Machine-learning estimates, not calculations

m-HfO2, complex formed by interstitial nickel and sulfur substituting for oxygen
functional: ML-estimated HSE06 hybrid DFT
binding energy (positive if they attract) (S_O(+4) + Ni_i(+2) → S_O–Ni_i(+6)): -1.19 eV